Estimated by a model fitted to DFT

Fm3̄m K₂PtCl₆(100) covered by I4/m Nb₅Se₄(100) by ML-predicted r²SCAN+rVV10 (remark: this method failed a lab check: work of separation) → work of separation 0.22 J m⁻²
NbN(001) (rock salt type)/Ir(001) interface by ML-predicted r²SCAN+rVV10 (remark: this method has passed no lab check, and failed one on pairs that react) → work of separation 4.18 J m⁻²